Neural-network predictions for materials that may not exist:

orthorhombic Ti9Se2(010)/cubic SrO(100) interface | ML-r2SCAN+rVV10 with HSE06 band edges (remark: this method failed a lab check) | n-type Schottky barrier: 1.0 eV
Pm-3m YMg(110) on R-3m Bi2Te3(0001) | ML-r2SCAN+rVV10 with HSE06 band edges (remark: this method failed a lab check) | n-type Schottky barrier: -0.6 eV
hexagonal NbSe2(0001)/cubic ZnSe(110) interface | ML-r2SCAN+rVV10 with HSE06 band edges (remark: this method failed a lab check) | n-type Schottky barrier: 1.8 eV
tetragonal ZrH2(101)/rhombohedral AlF3(0001) interface | ML-r2SCAN+rVV10 with HSE06 band edges (remark: this method failed a lab check) | n-type Schottky barrier: 2.9 eV
hexagonal Hf(0001)/trigonal Li2CeN2(0001) interface | ML-r2SCAN+rVV10 with HSE06 band edges (remark: this method failed a lab check) | n-type Schottky barrier: 0.8 eV
hexagonal Ru(0001)/PuBr3-type DyCl3(010) interface, fit 2 | ML-r2SCAN+rVV10 with HSE06 band edges (remark: this method failed a lab check; 4f levels left out) | n-type Schottky barrier: 0.5 eV
Fm-3m Au(111) on P63/mmc Mg3BN3(10-10) | ML-r2SCAN+rVV10 with HSE06 band edges (remark: this method failed a lab check) | n-type Schottky barrier: 1.7 eV
rhombohedral perovskite LaCuO3(10-14)/orthorhombic CaCl2(010) interface | ML-r2SCAN+rVV10 with HSE06 band edges (remark: this method failed a lab check) | n-type Schottky barrier: 4.6 eV
bct In(110)/rhombohedral Bi2Te3(0001) interface | ML-r2SCAN+rVV10 with HSE06 band edges (remark: this method failed a lab check) | n-type Schottky barrier: -0.8 eV
P-3m1 Ta2C(10-10) on Cm InGa3N4(010) [wurtzite (11-20)] | ML-r2SCAN+rVV10 with HSE06 band edges (remark: this method failed a lab check) | n-type Schottky barrier: 0.2 eV
Im-3m W(100) on Fddd RuAl2(001) | ML-r2SCAN+rVV10 with HSE06 band edges (remark: this method failed a lab check) | n-type Schottky barrier: 0.8 eV
tetragonal TiAl(110)/bixbyite Ho2O3(100) interface | ML-r2SCAN+rVV10 with HSE06 band edges (remark: this method failed a lab check; 4f levels left out) | n-type Schottky barrier: 1.6 eV
hexagonal WC(10-10)/tetragonal SnO2(110) interface | ML-r2SCAN+rVV10 with HSE06 band edges (remark: this method failed a lab check) | n-type Schottky barrier: -0.1 eV
cubic Sr3SnO(110)/rhombohedral Bi2Se3(0001) interface | ML-r2SCAN+rVV10 with HSE06 band edges (remark: this method failed a lab check) | n-type Schottky barrier: -0.8 eV
cubic TiW(100) [bcc (100)]/cubic K2SiF6(111) interface | ML-r2SCAN+rVV10 with HSE06 band edges (remark: this method failed a lab check) | n-type Schottky barrier: 2.7 eV
body-centered cubic Mo(110)/zircon-type TbAsO4(100) interface | ML-r2SCAN+rVV10 with HSE06 band edges (remark: this method failed a lab check; 4f levels left out) | n-type Schottky barrier: 1.4 eV
cubic LaZn(110)/cubic CsPbCl3(100) interface | ML-r2SCAN+rVV10 with HSE06 band edges (remark: this method failed a lab check) | n-type Schottky barrier: 0.2 eV
Mn5Si3-type Ti5Si3(10-10)/trigonal MgBe2N2(0001) interface, fit 4 | ML-r2SCAN+rVV10 with HSE06 band edges (remark: this method failed a lab check) | n-type Schottky barrier: 2.6 eV
hexagonal NbSe2(0001)/orthorhombic LaAsTe(101) interface | ML-r2SCAN+rVV10 with HSE06 band edges (remark: this method failed a lab check) | n-type Schottky barrier: 0.4 eV
hexagonal WC(10-10)/rhombohedral InSe(0001) interface | ML-r2SCAN+rVV10 with HSE06 band edges (remark: this method failed a lab check) | n-type Schottky barrier: 0.7 eV
Pm-3m Sr3SnO(110) on P-3m1 La2O2Se(01-11) | ML-r2SCAN+rVV10 with HSE06 band edges (remark: this method failed a lab check) | n-type Schottky barrier: 0.4 eV
hexagonal Ti(0001)/half-Heusler YPtSb(110) interface, fit 3 | ML-r2SCAN+rVV10 with HSE06 band edges (remark: this method failed a lab check) | n-type Schottky barrier: 0.6 eV
face-centered cubic Pt(100)/trirutile ZnSb2O6(100) interface | ML-r2SCAN+rVV10 with HSE06 band edges (remark: this method failed a lab check) | n-type Schottky barrier: 0.2 eV
CdI2-type PdTe2(0001)/corundum-type Mg4Nb2O9(0001) interface | ML-r2SCAN+rVV10 with HSE06 band edges (remark: this method failed a lab check) | n-type Schottky barrier: 3.5 eV